| formula | method | remark | result |
|---|---|---|---|
| β-Al$_{0.5}$Ga$_{1.5}$O$_3$/β-Al$_{1.5}$In$_{0.5}$O$_3$ heterojunction (substrate: β-In$_2$O$_3$(001)) | an ML model of a dielectric-dependent hybrid + spin-orbit coupling | this method failed a lab check | valence band step from β-Al$_{1.5}$In$_{0.5}$O$_3$ to β-Al$_{0.5}$Ga$_{1.5}$O$_3$ 0.40 eV |
| YInO$_3$/CaSnO$_3$ heterojunction (substrate: SrTiO$_3$(001)) | an ML model of a dielectric-dependent hybrid + spin-orbit coupling | this method failed a lab check | valence band step from CaSnO$_3$ to YInO$_3$ 1.06 eV |
| Sr$_{0.5}$Pb$_{0.5}$TiO$_3$/LaGa$_{0.5}$In$_{0.5}$O$_3$ heterojunction (substrate: PbTiO$_3$(001)) | an ML model of a dielectric-dependent hybrid + spin-orbit coupling | this method failed a lab check | valence band step from LaGa$_{0.5}$In$_{0.5}$O$_3$ to Sr$_{0.5}$Pb$_{0.5}$TiO$_3$ 1.08 eV |
| β-Al$_{1.5}$Ga$_{0.5}$O$_3$/β-Al$_{1.5}$In$_{0.5}$O$_3$ heterojunction (substrate: β-Al$_{1.25}$Ga$_{0.75}$O$_3$(010)) | an ML model of a dielectric-dependent hybrid + spin-orbit coupling | this method failed a lab check | valence band step from β-Al$_{1.5}$In$_{0.5}$O$_3$ to β-Al$_{1.5}$Ga$_{0.5}$O$_3$ 0.06 eV |
| β-In0.25Ga1.75O3/β-AlIn0.5Ga0.5O3 on β-Al0.25In0.25Ga1.5O3(−201) | an ML model of a dielectric-dependent hybrid + spin-orbit coupling | this method failed a lab check | valence band step from β-AlIn$_{0.5}$Ga$_{0.5}$O$_3$ to β-In$_{0.25}$Ga$_{1.75}$O$_3$ -0.07 eV |
| SrGeO$_3$/La$_{0.5}$Bi$_{0.5}$LuO$_3$ heterojunction (substrate: SrTiO$_3$(001)) | an ML model of a dielectric-dependent hybrid + spin-orbit coupling | this method failed a lab check | valence band step from La$_{0.5}$Bi$_{0.5}$LuO$_3$ to SrGeO$_3$ -1.11 eV |
| LaGa0.75Sc0.25O3/K0.5Na0.5SbO3 on SrTiO3(001) | an ML model of a dielectric-dependent hybrid + spin-orbit coupling | this method failed a lab check | valence band step from K$_{0.5}$Na$_{0.5}$SbO$_3$ to LaGa$_{0.75}$Sc$_{0.25}$O$_3$ 0.60 eV |
| PbTiO3/BaTiO3 on PbSnO3(001) | an ML model of a dielectric-dependent hybrid + spin-orbit coupling | this method failed a lab check | valence band step from BaTiO$_3$ to PbTiO$_3$ 0.79 eV |
| CaHfO$_3$/PbZrO$_3$ heterojunction (substrate: BiInO$_3$(001)) | an ML model of a dielectric-dependent hybrid + spin-orbit coupling | this method failed a lab check | valence band step from PbZrO$_3$ to CaHfO$_3$ -1.14 eV |
| KTa$_{0.5}$Nb$_{0.5}$O$_3$/BaTiO$_3$ heterojunction (substrate: NaSbO$_3$(001)) | an ML model of a dielectric-dependent hybrid + spin-orbit coupling | this method failed a lab check | valence band step from BaTiO$_3$ to KTa$_{0.5}$Nb$_{0.5}$O$_3$ -0.47 eV |
| YInO$_3$/BaHf$_{0.75}$Sn$_{0.25}$O$_3$ heterojunction (substrate: BaSnO$_3$(001)) | an ML model of a dielectric-dependent hybrid + spin-orbit coupling | this method failed a lab check | valence band step from BaHf$_{0.75}$Sn$_{0.25}$O$_3$ to YInO$_3$ 0.52 eV |
| LaInO$_3$/La$_{0.5}$Y$_{0.5}$GaO$_3$ heterojunction (substrate: NaTaO$_3$(001)) | an ML model of a dielectric-dependent hybrid + spin-orbit coupling | this method failed a lab check | valence band step from La$_{0.5}$Y$_{0.5}$GaO$_3$ to LaInO$_3$ 0.53 eV |
| β-Al$_{1.25}$In$_{0.25}$Ga$_{0.5}$O$_3$/β-Al$_{1.5}$In$_{0.5}$O$_3$ heterojunction (substrate: β-Ga$_2$O$_3$(−201)) | an ML model of a dielectric-dependent hybrid + spin-orbit coupling | this method failed a lab check | valence band step from β-Al$_{1.5}$In$_{0.5}$O$_3$ to β-Al$_{1.25}$In$_{0.25}$Ga$_{0.5}$O$_3$ -0.09 eV |
| β-In$_{0.5}$Ga$_{1.5}$O$_3$/β-AlIn$_{0.5}$Ga$_{0.5}$O$_3$ heterojunction (substrate: β-Ga$_2$O$_3$(010)) | an ML model of a dielectric-dependent hybrid + spin-orbit coupling | this method failed a lab check | valence band step from β-AlIn$_{0.5}$Ga$_{0.5}$O$_3$ to β-In$_{0.5}$Ga$_{1.5}$O$_3$ 0.09 eV |
| BaTiO$_3$/NaTaO$_3$ heterojunction (substrate: Ba$_{0.5}$Sr$_{0.5}$ZrO$_3$(001)) | an ML model of a dielectric-dependent hybrid + spin-orbit coupling | this method failed a lab check | valence band step from NaTaO$_3$ to BaTiO$_3$ 0.31 eV |
| YScO3/LaInO3 on KTaO3(001) | an ML model of a dielectric-dependent hybrid + spin-orbit coupling | this method failed a lab check | valence band step from LaInO$_3$ to YScO$_3$ -0.19 eV |